These calculated values have been blurred a little, so none is exact.

For F on C's site in 4H-SiC (P63mc), we find the approximate hybrid DFT (HSE06) metastable transition level below conduction band (+3/+2) to be 2.2 eV.
The approximate r2SCAN+rVV10 with HSE06 band edges value of the hole barrier from the lower sheet into the upper for a bilayer with CaFI on top of HfS2 (remark: this method failed a lab check: barrier for holes) is about 0.25 eV.
Modelling P hopping between interstitial positions in 3C-silicon carbide (F-43m, No. 216, charge state +3) (remark: In r2SCAN a form with the displaced host atom further from the guest, or the host further rearranged, lies up to 0.5 eV below the lowest compact form) with approximate hybrid DFT (HSE06), one finds that the migration barrier (in all three dimensions) is about 1.67 eV.
Next is the P(Si)-Si(Hf) complex in zircon-type hafnium silicate (remark: P_Si–Si_Hf(-4) may not be converged; the host may rearrange around P_Si–Si_Hf(-4)), where approximate DFT (r2SCAN) puts the transition level above valence band (-1/-4) at about 4.94 eV.
The segregation energy at the deepest site for Zr in Rh at 550 K, according to approximate DFT (r2SCAN), is about -0.8 eV.
For reference, the approximate hybrid DFT (HSE06) binding energy (positive if they attract) (between neutral defects) for Zr on Y's site next to a vacancy of O in cubic Y2O3 (Ia-3) is 0.65 eV.
With exchange and correlation described by approximate hybrid DFT (HSE06), the binding energy (positive if they attract) (between neutral defects) for the B(C)-V(C) complex in 4H-silicon carbide is 2.00 eV.
Approximate DFT (r2SCAN) predicts the energy relative to the main interface site (in place of Ge, in the third atomic layer of Ge) for Be in place of Ge or Si at the interface of Si0.5Ge0.5 on Ge(001) (1.55×10¹⁴ per cm²) (remark: the alloy is an ordered stand-in) to be about 0.0 eV.
